ML estimates (not calculations):

Cu₄Re₃Tc₃O₁₆ in #60; ML-r²SCAN; vibrational free energy (100 K) 66 meV/atom
LiYP₂O₇ in #4; ML-r²SCAN; vibrational free energy (100 K) 91 meV/atom
NiReCr2O6 in R3; ML-r2SCAN+U; vibrational free energy (100 K) 71 meV/atom
YPdGe₂ in #63; ML-r²SCAN; vibrational free energy (100 K) 20 meV/atom